Estimates for ideal, clean interfaces

tetragonal Li2CN2 (100) covered by monoclinic MgV2O6 (10-1) by ML-predicted r²SCAN+rVV10 => work of separation W_sep 1.01 J/m2
TiO2 (112) (I41/amd) covered by rhombohedral MoS2 (0001) by ML-predicted r²SCAN+rVV10 => work of separation W_sep 0.28 J/m2
cubic LaSe (100) covered by cubic TaC (100) by ML-predicted r²SCAN+rVV10 => work of separation W_sep 1.46 J/m2
F-43m SiC(111)A on R-3 MgPSe3(0001) by ML-predicted r²SCAN+rVV10 => work of separation W_sep 1.56 J/m2
B-terminated VB2 (0001) with a Pt3Sn (111) overlayer by ML-predicted r²SCAN+rVV10 (remark: this method has passed no lab check, and failed one on pairs that react) => work of separation W_sep 2.86 J/m2
rhombohedral Y2C (0001) covered by hexagonal Ru7B3 (0001) by ML-predicted r²SCAN+rVV10 => work of separation W_sep 3.95 J/m2
P4/mmm TiAl(110) on P63/mmc LiO(0001) by ML-predicted r²SCAN+rVV10 (remark: this method failed a lab check: work of separation) => work of separation W_sep 2.82 J/m2
tetragonal CdSnAs2 (100) covered by orthorhombic FeAl3Si2 (001) by ML-predicted r²SCAN+rVV10 (remark: this method failed a lab check: work of separation) => work of separation W_sep 1.7 J/m2
rhombohedral Bi (0001) covered by trigonal V6C5 (0001) by ML-predicted r²SCAN+rVV10 => work of separation W_sep 1.09 J/m2
P6/mmm YbSi2(11-20) on Fm-3m LiH(100) by ML-predicted r²SCAN+rVV10 (remark: this method failed a lab check: work of separation) => work of separation W_sep 0.58 J/m2
rock-salt KH (110) covered by α-Pt2Si (100) by ML-predicted r²SCAN+rVV10 (remark: this method failed a lab check: work of separation) => work of separation W_sep 1.16 J/m2
trirutile MgTa2O6 (101) covered by CsCl-type YbIn (111) by ML-predicted r²SCAN+rVV10 (remark: this method failed a lab check: work of separation) => work of separation W_sep 1.22 J/m2
scheelite-type CaZnF4 (112) covered by orthorhombic AlInN2 (010) [wurtzite (10-10)] by ML-predicted r²SCAN+rVV10 => work of separation W_sep 1.12 J/m2
Pm-3m LaZn(110) on P21/m HfS3(001) by ML-predicted r²SCAN+rVV10 (remark: this method failed a lab check: work of separation) => work of separation W_sep 2.04 J/m2
cubic YZn (110) covered by hexagonal VB2 (10-11) by ML-predicted r²SCAN+rVV10 => work of separation W_sep 2.94 J/m2
I4/m Nb5Te4(110) on Cmcm ZrSi(001) by ML-predicted r²SCAN+rVV10 => work of separation W_sep 1.36 J/m2
P6/mmm FeSn(10-10) on P63/mmc WSe2(0001) by ML-predicted r²SCAN+rVV10 (remark: this method failed a lab check: work of separation) => work of separation W_sep 0.4 J/m2
hexagonal SrAg5 (11-21) covered by CsCl-type TmTl (110) by ML-predicted r²SCAN+rVV10 => work of separation W_sep 1.81 J/m2
orthorhombic LaRh (010) covered by cubic LaPt2 (111) by ML-predicted r²SCAN+rVV10 => work of separation W_sep 2.11 J/m2
orthorhombic LaRh (111) covered by hexagonal La10Si8O3 (10-10) by ML-predicted r²SCAN+rVV10 => work of separation W_sep 1.94 J/m2
tetragonal Ta4N5 (100) covered by monoclinic Nb2Se (001) by ML-predicted r²SCAN+rVV10 => work of separation W_sep 1.7 J/m2
P63/mmc Ti2GaC(0001) on P-6m2 MoP(0001) by ML-predicted r²SCAN+rVV10 => work of separation W_sep 4.93 J/m2
cubic Na2S (111) covered by cubic V3Sb (111) by ML-predicted r²SCAN+rVV10 (remark: this method failed a lab check: work of separation) => work of separation W_sep 0.88 J/m2
ferroelectric orthorhombic ZrO2 (110) covered by pyrochlore Bi2Ir2O7 (100) by ML-predicted r²SCAN+rVV10 (remark: this method failed a lab check: work of separation) => work of separation W_sep 1.3 J/m2